Estimates for ideal, clean interfaces

compound  method  remark  work of separation [J/m²]
cubic BaSnO3(100)/rhombohedral KYS2(10-14)  estimated r2SCAN+rVV10  -  2.09
Fm-3m YP(100) on I4/mcm SrS2(112)  estimated r2SCAN+rVV10  this method failed a lab check: work of separation  0.65
Cmcm YGe(010) on Pnnm Bi2O2S(110)  estimated r2SCAN+rVV10  this method failed a lab check: work of separation  2.14
rhombohedral Sb(0001)/monoclinic As2Te3(001)  estimated r2SCAN+rVV10  this method failed a lab check: work of separation  0.33